Estimates, from a fitted model

For each compound: ML-estimated fundamental gap [eV]; ML-estimated Debye temperature [kelvin]
Ge0.1Si0.9O2, 7.7 550
Ga0.99Fe0.01N, 3.1 630
Cu2Cl2O7, 3.3 280
Co0.41Cu0.59O, 1.4 380
K3Na0.95Cs0.05Sn3Se8, 2.2 150
Cs2K2Gd2ZrSe7, 2.3 180
RbSbO6, 3.5 250
Eu0.64Sr0.36HCl, 2.4 260
K2AgYF6, 5.4 270
FeMn(CN)4, 4.2 290
Yb0.46Lu0.54VO4, 3.6 420
TiBr0.01Cl0.99O, 2.0 300
AsSb3Fe2F12 (P63/m), 3.1 240
Ba0.6Sr1.4ZnN2, 1.5 300
Ca3MoN4, 2.7 430
HoBS3, 2.8 320
Cs0.06Rb0.94ZrAsO5, 4.7 380
KTbSiSe4, 2.6 190
LiCrS0.7Mo1.3O8, 2.3 400
LiInSe1.9S0.1, 2.7 220
Cu2GaAl0.8In0.2Te4, 1.5 230
Sr1.93Ca0.07NiWO6, 3.2 420
Gd3.7Sc0.3S6, 2.3 290
FeHgBr3, 2.5 130